# ML estimates

Within ML-DFT-r2SCAN, the (110) surface plane of orthorhombic AgAlO₄Pt in Imma (from the bulk band edges) is found to have an ionization energy of 5.46 eV.